# Learned estimates of DFT results for materials that may not exist

We ran ML-r2SCAN+rVV10 on SrGa₂O₄ in Pnma (remark: without LO-TO splitting) and found that its highest optical phonon frequency at Γ is 671 1/cm.
We ran ML-r2SCAN meta-GGA on Ba₆Lu₂W₃O₁₈ in R3̄m (remark: without LO-TO splitting) and found that its highest optical phonon frequency at Γ is 866 1/cm.
We ran ML-r2SCAN+U on KRb₄Mn₃F₁₆ in P4₂/mmc (remark: without LO-TO splitting) and found that its highest optical phonon frequency at Γ is 688 1/cm.
When NiRhRuO₆ in P3̄1c is calculated with ML-r2SCAN+U (remark: without LO-TO splitting), the highest optical phonon frequency at Γ is 660 1/cm.
We ran ML-r2SCAN+U on Ti₂NbO₅ in Pc (remark: without LO-TO splitting) and found that its highest optical phonon frequency at Γ is 714 1/cm.
When CsKSiTeSe₂ in C2/m is calculated with ML-r2SCAN+rVV10 (remark: without LO-TO splitting), the highest optical phonon frequency at Γ is 459 1/cm.
When Nb₂MoO₈ in P2₁2₁2₁ is calculated with ML-r2SCAN meta-GGA (remark: without LO-TO splitting), the highest optical phonon frequency at Γ is 1017 1/cm.
When SrCo₂(VO₄)₂ in R3̄ is calculated with ML-r2SCAN+U (remark: without LO-TO splitting), the highest optical phonon frequency at Γ is 919 1/cm.
When SnF₃ in Im3̄ is calculated with ML-r2SCAN meta-GGA (remark: without LO-TO splitting), the highest optical phonon frequency at Γ is 554 1/cm.
We ran ML-r2SCAN meta-GGA on Al₆Te₃O₉F in Cmmm (remark: without LO-TO splitting) and found that its highest optical phonon frequency at Γ is 883 1/cm.
We ran ML-r2SCAN meta-GGA on K₂Se₂O₅ in P2₁/m (remark: without LO-TO splitting) and found that its highest optical phonon frequency at Γ is 892 1/cm.
When MgF2 in P3121 is calculated with ML-r2SCAN meta-GGA (remark: without LO-TO splitting), the highest optical phonon frequency at Γ is 590 1/cm.
We ran ML-r2SCAN meta-GGA on La₃MoO₆ in P2₁/m (remark: without LO-TO splitting) and found that its highest optical phonon frequency at Γ is 597 1/cm.
When Y₂Hf₂O₅Se₂ in I4/mmm is calculated with ML-r2SCAN meta-GGA (remark: without LO-TO splitting), the highest optical phonon frequency at Γ is 873 1/cm.
We ran ML-r2SCAN+rVV10 on CdGe₃Se₄ in R3̄m (remark: without LO-TO splitting) and found that its highest optical phonon frequency at Γ is 194 1/cm.
When LaGeBO₅ in P3₁ is calculated with ML-r2SCAN meta-GGA (remark: without LO-TO splitting), the highest optical phonon frequency at Γ is 1064 1/cm.
We ran ML-r2SCAN meta-GGA on Na₂Cd(PO₄)(OH) in P2₁/c (remark: without LO-TO splitting) and found that its highest optical phonon frequency at Γ is 3395 1/cm.
When Ba₇SrO₂₄ in Aea2 is calculated with ML-r2SCANh (remark: without LO-TO splitting), the highest optical phonon frequency at Γ is 1039 1/cm.
We ran ML-r2SCAN meta-GGA on LaGaN₂ in Pna2₁ (remark: without LO-TO splitting) and found that its highest optical phonon frequency at Γ is 670 1/cm.
When Sc₂TiO₅ in Pnma is calculated with ML-r2SCANh (remark: without LO-TO splitting), the highest optical phonon frequency at Γ is 856 1/cm.
We ran ML-r2SCAN meta-GGA on Sr₄HfO₆ in R3̄c (remark: without LO-TO splitting) and found that its highest optical phonon frequency at Γ is 625 1/cm.
When Sr₃Sb₂O₈ in C2/m is calculated with ML-r2SCAN meta-GGA (remark: without LO-TO splitting), the highest optical phonon frequency at Γ is 731 1/cm.
We ran ML-r2SCAN meta-GGA on KHSeO₃ in P1̄ (remark: without LO-TO splitting) and found that its highest optical phonon frequency at Γ is 3233 1/cm.
When TiPd₄Au in Cmme is calculated with ML-r2SCAN meta-GGA (remark: without LO-TO splitting), the highest optical phonon frequency at Γ is 240 1/cm.